Predictions of a model fitted to DFT for possibly hypothetical materials (not first-principles results):

ML-r2SCAN+rVV10 with HSE06 band edges predicts that rhombohedral BaTiF6(11-20) contacted by cubic SrMg(111) (remark: this method failed a lab check) has an n-type Schottky barrier height of 0.43 eV.
ML-r2SCAN+rVV10 with HSE06 band edges predicts that half-Heusler HoNiSb(110) contacted by fcc Pt(111) (remark: this method failed a lab check; 4f levels left out) has an n-type Schottky barrier height of 0.17 eV.
ML-r2SCAN+rVV10 with HSE06 band edges predicts that rhombohedral BiFeO3(11-20) contacted by cubic Ir(100) (remark: this method failed a lab check) has an n-type Schottky barrier height of 1.55 eV.
ML-r2SCAN+rVV10 with HSE06 band edges predicts that orthorhombic BaTiO3(100) contacted by hexagonal La(0001) (remark: this method failed a lab check) has an n-type Schottky barrier height of 0.16 eV.
ML-r2SCAN+rVV10 with HSE06 band edges gives monoclinic GdNbO4(110) contacted by face-centered cubic Ag(110) (remark: this method failed a lab check; 4f levels left out) an n-type Schottky barrier height of 1.94 eV.
ML-r2SCAN+rVV10 with HSE06 band edges gives Pm-3m NiAl(110) on P63/mmc BN(0001) (remark: this method failed a lab check) an n-type Schottky barrier height of 3.31 eV.
ML-r2SCAN+rVV10 with HSE06 band edges gives R-3m PtTe(0001) on Cmcm Sr3Sn2O7(100) (remark: this method failed a lab check) an n-type Schottky barrier height of 2.68 eV.
ML-r2SCAN+rVV10 with HSE06 band edges predicts that Fddd TiGe2(010) on Fm-3m Mg2Sn(111) (remark: this method failed a lab check) has an n-type Schottky barrier height of 0.09 eV.
ML-r2SCAN+rVV10 with HSE06 band edges gives cubic GaAs(110) contacted by tetragonal ZrSiSe(001) (remark: this method failed a lab check) an n-type Schottky barrier height of 0.90 eV.
ML-r2SCAN+rVV10 with HSE06 band edges gives orthorhombic CaSO4(001) contacted by NiAs-type RhTe(10-11), coincidence cell 3 (remark: this method failed a lab check) an n-type Schottky barrier height of 4.37 eV.
ML-r2SCAN+rVV10 with HSE06 band edges predicts that P63/mmc TaS2(0001) on Fm-3m CaF2(111) (remark: this method failed a lab check) has an n-type Schottky barrier height of 5.58 eV.
ML-r2SCAN+rVV10 with HSE06 band edges gives P4/mmm TiAl(110) on Fd-3m Si(111) (remark: this method failed a lab check) an n-type Schottky barrier height of 0.41 eV.
ML-r2SCAN+rVV10 with HSE06 band edges gives Cmcm ScGe(111) on Cmc21 Zn2PN3(100) (remark: this method failed a lab check) an n-type Schottky barrier height of 2.07 eV.
ML-r2SCAN+rVV10 with HSE06 band edges predicts that cubic La2O3(110) contacted by fcc Pt(111) (remark: this method failed a lab check) has an n-type Schottky barrier height of 2.65 eV.
ML-r2SCAN+rVV10 with HSE06 band edges gives cubic La2Hf2O7(110) contacted by hexagonal NbAu2(11-20) (remark: this method failed a lab check) an n-type Schottky barrier height of 2.25 eV.
ML-r2SCAN+rVV10 with HSE06 band edges predicts that orthorhombic CaCl2(010) contacted by α-Ta(110) (remark: this method failed a lab check) has an n-type Schottky barrier height of 2.54 eV.